All results below come from a machine-learned surrogate that estimates what the named method would give; none is a calculation or measurement. Some random noise has been added.

[estimated HSE06] The neutral-state binding energy for a single Ta atom replacing Sc with Bi on the O sublattice as its nearest neighbour in Sc2O3 (Ia-3) is 2.02 eV.
The estimated HSE06 data give the binding energy for SnO containing Ge at a site normally held by Sn and Hf substituting for Sn as nearest neighbours (remark: all defects neutral) as 0.3 eV.
Our estimated HSE06 estimate of the defect binding energy (pair and separate parts all uncharged, positive means bound) for the 1NN complex of the Pt interstitial with Be on the Zn sublattice in zinc-blende ZnTe is 0.6 eV.
Estimated HSE06 predicts the neutral binding energy (referenced to the two isolated neutral defects, positive if pairing is favoured) for the 1NN complex of one Au atom in place of a host Hf atom with Cl at an interstitial site in hafnon, HfSiO4 to be 2.6 eV.
Our estimated HSE06 estimate of the pair binding energy (energy of the isolated neutral defects minus that of the neutral pair) for the first-neighbour pair formed by the Mg_C substitutional defect and an extra Pt atom between lattice sites in C is about 10.3 eV.
